Learned estimates of DFT results for possibly hypothetical materials (not calculations).

- rhombohedral KBaZnAsO5 (R-3): ML-r2SCAN (remark: without LO-TO splitting) top zone-centre optical mode 812 1/cm
- tetragonal YAg4Zn2 (I4/mmm): ML-r2SCAN (remark: without LO-TO splitting) top zone-centre optical mode 198 1/cm
- orthorhombic BaY2SnSe6 (Ima2): ML-r2SCAN (remark: without LO-TO splitting) top zone-centre optical mode 258 1/cm
- rhombohedral Bi2K2S3 (R-3m): ML-r2SCAN+rVV10 (remark: without LO-TO splitting) top zone-centre optical mode 283 1/cm
- cubic In2BiAs (Im-3m): ML-r2SCAN+rVV10 (remark: without LO-TO splitting) top zone-centre optical mode 132 1/cm
- monoclinic MgTi2O2(PO4)2 (P2_1/c): ML-r2SCAN0 (remark: without LO-TO splitting) top zone-centre optical mode 1206 1/cm
- rhombohedral copper oxysulfate (Cu2O(SO4)) (R3c): ML-r2SCAN0 (remark: without LO-TO splitting) top zone-centre optical mode 1234 1/cm
- chalcopyrite BeSnP2: ML-HSEsol (remark: without LO-TO splitting) top zone-centre optical mode 591 1/cm
- monoclinic barium thiosilicate (Ba2SiS4) (P2_1): ML-r2SCANh (remark: without LO-TO splitting) top zone-centre optical mode 548 1/cm
- monoclinic DyTiO3Cl (C2/m): ML-r2SCAN (remark: without LO-TO splitting) top zone-centre optical mode 765 1/cm
- Mg30ZnMnO32 (P-1): ML-r2SCAN+U (remark: without LO-TO splitting) top zone-centre optical mode 630 1/cm
- monoclinic MgCd2S3 (Cc): ML-r2SCAN (remark: without LO-TO splitting) top zone-centre optical mode 341 1/cm
- monoclinic Ag4Ge2Ru3O14 (P2_1/m): ML-r2SCAN (remark: without LO-TO splitting) top zone-centre optical mode 749 1/cm
- triclinic C6H3N2SBr (P-1): ML-r2SCAN+rVV10 (remark: without LO-TO splitting) top zone-centre optical mode 3079 1/cm
- triclinic K3ZrMn3P3O14 (P-1): ML-r2SCAN+U (remark: without LO-TO splitting) top zone-centre optical mode 1129 1/cm
- monoclinic Ca3Fe3(AsO4)4 (P2_1/c): ML-r2SCAN+U (remark: without LO-TO splitting) top zone-centre optical mode 890 1/cm
- monoclinic RaCaAg2S2F2 (C2/c): ML-r2SCAN (remark: without LO-TO splitting) top zone-centre optical mode 338 1/cm
- LiMgCr4Se8 (F-43m): ML-r2SCAN (remark: without LO-TO splitting) top zone-centre optical mode 318 1/cm
- triclinic NiNb2F12 (P-1): ML-r2SCAN+U+rVV10 (remark: without LO-TO splitting) top zone-centre optical mode 746 1/cm
- Al7V9O24 (P1): ML-r2SCAN+U (remark: without LO-TO splitting) top zone-centre optical mode 790 1/cm
- monoclinic Li6AsS5Br (Cc): ML-r2SCAN (remark: without LO-TO splitting) top zone-centre optical mode 480 1/cm
- tetragonal Cu2FeGaSe4 (I-42m): ML-r2SCAN (remark: without LO-TO splitting) top zone-centre optical mode 261 1/cm
- Li2P3 (C2/m): ML-r2SCAN (remark: without LO-TO splitting) top zone-centre optical mode 497 1/cm
- orthorhombic YMgGaS4 (Ibam): ML-r2SCAN (remark: without LO-TO splitting) top zone-centre optical mode 392 1/cm